Learned estimates of DFT results for real and hypothetical materials:

Formula; Symmetry; Method; Reflectance (650 nm) [%]
PdSbSe4; C2/m; ML-r2SCAN+rVV10; 46.2
CoPtRhY; P-1; ML-r²SCAN; 58.9
Ta4Ir5Zn; Pmmm; ML-r²SCAN; 47.4
Ag4Au6La; P-6m2; ML-r²SCAN; 75.1